Estimated by a model fitted to DFT

Au (110)/Ag2SeO4 (011) stack by surrogate r2SCAN+rVV10 (remark: this method failed a lab check: work of separation) → work of separation 1.22 J/m²
Fd-3m ZrMo2(111) on R-3m PtTe(0001) by surrogate r2SCAN+rVV10 → work of separation 2.48 J/m²
Im-3m Cr(110) on Pm-3m ErMg(100) by surrogate r2SCAN+rVV10 → work of separation 2.73 J/m²
P6/mmm YCo5(0001) on Fm-3m Rb2O(111) by surrogate r2SCAN+rVV10 (remark: this method failed a lab check: work of separation) → work of separation 0.67 J/m²
MgSc2S4 (110)/NaBr (110) stack by surrogate r2SCAN+rVV10 → work of separation 0.53 J/m²
BaO2 (001)/LaCrO3 (100) stack by surrogate r2SCAN+rVV10 → work of separation 0.86 J/m²
Ba2MgWO6 (110)/CuGaS2 (101) stack by surrogate r2SCAN+rVV10 → work of separation 0.6 J/m²
Cu3Ge (100)/hexagonal La (0001) stack by surrogate r2SCAN+rVV10 → work of separation 2.49 J/m²